Estimated by a model fitted to DFT

formula	symmetry	case	functional	remark	result
cubic In2O3	-	nearest-neighbor pair of the In vacancy and Li substituting for In	estimated HSE06	shallow levels aren't counted	position of the -1/-2 level above the VBM 1.81 eV
zinc-blende GaAs	-	Cd_Ga-H_i complex	ML-HSE06	-	energy lowering upon pairing, Cd_Ga(-1) + H_i(+1) → Cd_Ga–H_i(0) 0.71 eV
HfZrO4	Pc	Mg substituting for Zr paired with Sb substituting for Hf, an ordered alloy	ML-estimated HSE06	-	binding energy (positive if they attract) (Mg_Zr(-2) + Sb_Hf(+1) → Mg_Zr–Sb_Hf(-1)) 0.51 eV
Si-I	-	interstitial Cu next to interstitial Ni	ML-predicted HSE06	-	neutral-state association energy 0.18 eV
GaP	-	+1 state of interstitially diffusing Br, zinc-blende	estimated r2SCAN	-	long-range migration barrier 1.24 eV
fluorite CaF2	-	complex of titanium at a calcium site and a N_i interstitial	ML-estimated HSE06	-	energy released by the reaction Ti_Ca(+1) + N_i(-1) → Ti_Ca–N_i(0) 1.57 eV
α-Ge	-	zinc in place of one germanium atom next to zinc substituting for germanium	ML-HSE06	shallow levels aren't counted	transition level below conduction band (-3/-4) 0.05 eV
wurtzite AlN	-	Be_Al substitution next to Si in place of one N atom	surrogate HSE06	shallow levels aren't counted	location of ε(+6/+4) above the valence band edge 0.12 eV
monoclinic HfO2	P21/c	Cu_i interstitial paired with interstitial nitrogen	estimated HSE06	-	energy gain upon Cu_i(+1) + N_i(-1) → Cu_i–N_i(0) 0.86 eV
rutile GeO2	-	nearest-neighbor pair of an extra, interstitial iron atom and substitutional lithium on the germanium sublattice	ML-predicted HSE06	-	binding energy of the neutral pair 7.05 eV
4H-SiC	-	O in place of one Si atom next to a Sc_Si substitution	surrogate HSE06	shallow levels aren't counted	position of the -1/-2 level above the VBM 3.1 eV
rhombohedral perovskite LaAlO3	-	complex of Zn substituting for Al and Zr at an Al site	surrogate HSE06	-	complex binding energy, Zn_Al(+1) + Zr_Al(+1) → Zn_Al–Zr_Al(+2) 0.05 eV